Predictions of a model fitted to DFT for known or invented materials

Crystal	Space group	Case	Method	Remark	Result
MgZn2Se3	Cc	Li on Zn's site	ML-r2SCAN with HSE06 band edges	further charges may be stable	transition level above valence band (0/-1) 0.38 eV
cubic C (110)/hexagonal Ru (0001), coincidence cell 2	-	-	ML-r2SCAN+rVV10	this method failed a lab check	work of separation 5.39 J/m²
melt-quenched amorphous Si–Sr–Ta–O–N (18.2 at.% Si, 14.1 at.% Sr, 8.1 at.% Ta, 37.6 at.% O and 22.1 at.% N)	-	-	an ML model of a learned potential	-	density 4.61 g/cm³
Al3 Ho2 Li2	Cmcm, orthorhombic	-	ML-r²SCAN	-	resistivity at 300 K 52 μΩ cm
Sr3SbN	P63/mmc	-	ML-r2SCAN+rVV10	-	bulk modulus 42.6 GPa
CaIn2S4 (calcium indium sulfide)	Cccm, orthorhombic	Ni(In) defect, under the most favorable growth conditions for the defect	ML-r2SCAN with HSE06 band edges	further charges may be stable	formation energy with Fermi level in mid gap 0.86 eV
Bi2Se2Te	R3m	Ni on Te's site, in the growth that favours it most	ML-r2SCAN+rVV10 with HSE06 band edges	further charges may be stable	formation energy with Fermi level in mid gap 1.36 eV
PbTi0.25Zr0.75O3/PbZrO3 heterojunction (substrate: NaTa0.25Nb0.75O3(001))	-	-	an ML model of a dielectric-dependent hybrid + spin-orbit coupling	this method failed a lab check	electron barrier from the first layer into the second 0.09 eV
CaV2Si4O10F2	C2/m	-	ML-r²SCAN	-	formation energy -3.01 eV/atom
Ag7 Ba1 Bi1 Sr2 Zn2	P4/mmm, tetragonal	-	ML-r²SCAN	-	formation energy -0.25 eV/atom
melt-quenched amorphous Bi19.4Te12.4Ge4.8O63.4	-	-	ML-r2SCAN+rVV10	a learned potential made the glass	formation energy -1.34 eV/atom
Nb(110) on Li2SiO3(100) (lithium metasilicate structure)	-	-	ML-r2SCAN+rVV10 with HSE06 band edges	-	electron barrier 2.08 eV
Mo1 N4 Sc4	P21212, orthorhombic	(010)-oriented surface	ML-RPBE	-	adsorption energy of CO by RPBE -2.15 eV
crystalline Sc on amorphous ZrO2	-	-	ML-r²SCAN	a learned potential made the glass	unrelaxed work of separation 5.22 J/m²
Ru2Si on 3C-SiC(001)	-	-	ML-r²SCAN	-	interface energy 1.61 J/m²
Ag3 Ba2 La3 S3 Se6 Sr1	R3m, rhombohedral	V(La) (q = 0) defect, μ_La at the La-rich limit	ML-r²SCAN	-	formation energy 8.09 eV